Estimated by a model fitted to DFT

Task: estimate the surrogate HSE06 result for the P_Ga-K_i pair in wurtzite GaN (remark: shallow levels aren't counted).
Answer: E(+3/+1) − E_VBM 2.3 eV

Q: What does ML-predicted HSE06 give for Ag at a Ga site next to interstitial H in crystalline InGaZnO4, with Ga and Zn ordered in rows?
A: The association energy for Ag_Ga(+1) + H_i(+1) → Ag_Ga–H_i(+2) is 0.03 eV.

Q: What does surrogate r2SCAN give for vacancy-assisted Pt on Ni sites (with V_Ni) in fcc Ni?
A: The migration barrier is 1.45 eV.

Task: estimate the ML-HSE06 result for P on C's site next to interstitial Fe in C [Fd-3m].
Answer: binding energy (positive if they attract) (Fermi level at mid-gap) -0.81 eV

Q: What does ML-predicted HSE06 give for one Al atom in place of a host Ca atom directly beside Re occupying one Ca site in fluorite CaF2?
A: The pair binding energy (Al_Ca(+1) + Re_Ca(+3) → Al_Ca–Re_Ca(+4)) is -0.5 eV.

Task: estimate the surrogate HSE06 result for mobile interstitial Re carrying total charge +2 in α-quartz SiO2.
Answer: activation energy for migration 1.13 eV

Q: What does surrogate HSE06 give for Sc replacing a Ga atom paired with W at a Ga site in zinc-blende GaAs (remark: shallow levels aren't counted)?
A: The transition level below conduction band (+2/+1) is 0.97 eV.

Task: estimate the estimated HSE06 result for migration of interstitial tantalum in Si [Fd-3m] (diamond-cubic, charge +3).
Answer: migration barrier 1.93 eV

Task: estimate the ML-HSE06 result for a complex of the S_N substitutional defect and substitutional K on the Al site at nearest-neighbour separation in wurtzite AlN [P63mc] (remark: shallow levels aren't counted).
Answer: thermodynamic +1/0 level above the valence band 1.36 eV

Task: estimate the ML-HSE06 result for the Ag_C-O_i pair in 4H-SiC [P63mc].
Answer: binding energy (positive if they attract) (Ag_C(0) + O_i(0) → Ag_C–O_i(0)) 1.47 eV

Q: What does estimated HSE06 give for Li on the Mg sublattice immediately neighbouring the O_i defect in MgO [Fm-3m] (remark: shallow levels aren't counted)?
A: The transition level for +1/0 relative to the VBM is 0.86 eV.

Q: What does surrogate HSE06 give for the nearest-neighbour configuration of an interstitial Li atom and Mn on the B sublattice in BN [F-43m] (remark: shallow levels aren't counted)?
A: The 0/-1 transition level relative to the CBM (downward) is 0.41 eV.

Q: What does ML-predicted HSE06 give for the first-neighbour pair formed by a single Zr interstitial and one Be atom in place of a host Hf atom in HfZrO4 [Pc] (an ordered alloy)?
A: The complex binding energy for total charge -2 is 1.28 eV.

Q: What does ML-HSE06 give for a nearest-neighbor pair of a V_Si vacancy and a boron atom occupying a silicon site in beta-Si3N4 [P63/m] (remark: shallow levels aren't counted)?
A: The ε(-1/-2) referenced to the valence band edge is 1.78 eV.

Task: estimate the estimated HSE06 result for substitutional Cl on the P site in the first coordination shell of the Nb-on-Ga substitution in zinc-blende GaP (remark: shallow levels aren't counted).
Answer: +2/+1 level relative to the VBM 1.19 eV

Q: What does surrogate HSE06 give for iron replacing a strontium atom next to a cobalt interstitial in tetragonal SrTiO3 (remark: shallow levels aren't counted)?
A: The transition level above valence band (+1/0) is 2.94 eV.

Task: estimate the ML-HSE06 result for a single As atom replacing Hf directly beside one F atom in place of a host O atom in monoclinic HfO2 [P21/c].
Answer: binding energy (positive if they attract) (As_Hf(-3) + F_O(-1) → As_Hf–F_O(-4)) 1.55 eV

Task: estimate the ML-HSE06 result for interstitial F next to interstitial H in zinc-blende InP [F-43m].
Answer: binding energy (Fermi level at the conduction band's bottom) 0.87 eV

Task: estimate the ML-HSE06 result for C migration by the interstitial mechanism in ZrSiO4 [I41/amd] (zircon-type, charge -2).
Answer: activation energy for migration 1.33 eV

Q: What does ML-HSE06 give for a complex of Nb replacing a Zr atom and Re on the Zr site in monoclinic ZrO2 (remark: shallow levels aren't counted)?
A: The E(-2/-3) − E_VBM is 5.05 eV.

Task: estimate the ML-estimated r2SCAN result for interstitial Co atoms carrying total charge +2 in bixbyite Sc2O3.
Answer: long-range migration barrier 1.69 eV

Q: What does ML-estimated HSE06 give for N interstitial [-3] in GeO2 [P3121] (α-quartz)?
A: The migration barrier is 1.73 eV.

Q: What does surrogate HSE06 give for a nearest-neighbor pair of Hf in place of one In atom and Cu substituting for In in cubic In2O3 (remark: shallow levels aren't counted)?
A: The ε(+2/+1) referenced to the valence band edge is 0.15 eV.

Q: What does ML-estimated HSE06 give for the N_O-Cl_i complex in theta-Al2O3?
A: The equilibrium binding energy at the valence band's top is -0.38 eV.

Q: What does ML-r2SCAN give for Li on the Si site paired with a Si vacancy in fluorite-type CoSi2?
A: The migration energy is 1.6 eV.

Task: estimate the ML-estimated r2SCAN result for Nb_Zn bound to a nearest-neighbour Zn vacancy carrying total charge 0 in ZnS [F-43m] (zinc-blende).
Answer: migration enthalpy 1.68 eV

Task: estimate the ML-predicted HSE06 result for a complex of a Ba_Cu substitution and Mg in place of one Cu atom in cuprite Cu2O.
Answer: binding energy (positive if they attract) (Ba_Cu(+1) + Mg_Cu(+1) → Ba_Cu–Mg_Cu(+2)) -0.15 eV

Task: estimate the ML-HSE06 result for Ga on the Sn sublattice next to substitutional Ca on the Sn site in rutile SnO2 [P42/mnm] (remark: shallow levels aren't counted).
Answer: transition level above valence band (0/-1) 0.98 eV

Task: estimate the ML-estimated HSE06 result for Re on Mo's site next to Sn on Mo's site in bulk 2H-MoS2.
Answer: reaction energy gain for Re_Mo(+1) + Sn_Mo(-2) → Re_Mo–Sn_Mo(-1) 0.85 eV

Q: What does ML-predicted HSE06 give for a complex of S substituting for As and Si on the B site in cubic BAs?
A: The binding energy for E_F pinned at the valence band's top is -0.53 eV.

Task: estimate the ML-predicted HSE06 result for the Hf-on-Zn substitution immediately neighbouring a single Be interstitial in zinc-blende ZnSe [F-43m] (remark: shallow levels aren't counted).
Answer: thermodynamic charge transition level (+4/+2) from the valence band 1.06 eV

Task: estimate the ML-HSE06 result for C occupying one O site as a nearest neighbour of the Be_i defect in hexagonal La2O3 (remark: shallow levels aren't counted).
Answer: thermodynamic 0/-2 level above the valence band 4.67 eV